None of the values below was calculated or measured; each is a machine-learned estimate of what the named method would yield. Some random noise has been added.

We report the estimated HSE06 Eb (neutral pair from neutral constituents, positive if bound) for Au on Ge's site next to interstitial Na in diamond-cubic Ge (Fd-3m) as 1.3 eV.
The estimated HSE06 result for the binding energy of the complex (positive = bound) for neutral defects of the (Sn_Si + Pd_Ge) complex in zinc-blende SiGe (No. 216, ordered mixed crystal) is 0.3 eV.
Evaluating the capture energy (drop in energy on adding one neutral interstitial to the neutral cluster) for the defect in diamond-cubic germanium (Fd-3m) made by adding an interstitial O atom to the dopant-decorated vacancy In2V with estimated HSE06 gives 2.0 eV.
Modelling a nearest-neighbor Zr$_\text{i}$–S$_\text{i}$ pair in α-Ge with estimated HSE06, one finds that the E$_{bind}$ (isolated defects minus complex) for neutral pair from neutral constituents is 1.2 eV.
